Estimated by a model fitted to DFT

Q: What does estimated r2SCAN+rVV10 give for SrIn2O4(001)/CsPbF3(100)?
A: The work of separation is 1.02 J/m².

Task: estimate the estimated r2SCAN+rVV10 result for ThRh3(110)/Ge(110) (remark: this method failed a lab check: work of separation).
Answer: work of separation 4.25 J/m²

Q: What does estimated r2SCAN+rVV10 give for Pr2O2Se(0001)/BaGeF6(11-20)?
A: The work of separation is 0.71 J/m².

Q: What does estimated r2SCAN+rVV10 give for R-3m Sb(0001) on C2/m TiO(20-1)?
A: The work of separation is 1.07 J/m².

Task: estimate the estimated r2SCAN+rVV10 result for WB2(0001)/LaCu2(10-11).
Answer: work of separation 3.25 J/m²

Q: What does estimated r2SCAN+rVV10 give for BaMoO3(100)/PtSb(10-11)?
A: The work of separation is 1.49 J/m².

Q: What does estimated r2SCAN+rVV10 give for BaMoO3(100)/Ge(111) (remark: this method failed a lab check: work of separation)?
A: The work of separation is 1.52 J/m².

Task: estimate the estimated r2SCAN+rVV10 result for LaPt2(111)/Bi2Se3(0001) (remark: this method failed a lab check: work of separation).
Answer: work of separation 1.63 J/m²

Q: What does estimated r2SCAN+rVV10 give for Fmmm Rb2P3(111) on Fm-3m PbSe(110)?
A: The work of separation is 0.56 J/m².

Task: estimate the estimated r2SCAN+rVV10 result for Ba2PbO4(001)/tetragonal ZrO2(100).
Answer: work of separation 1.35 J/m²

Task: estimate the estimated r2SCAN+rVV10 result for P63/mmc Tc(10-11) on P63/mmc Zr(10-11).
Answer: work of separation 4.82 J/m²

Q: What does estimated r2SCAN+rVV10 give for Zr3GeO8(101)/Mg2Ge(110)?
A: The work of separation is 1.83 J/m².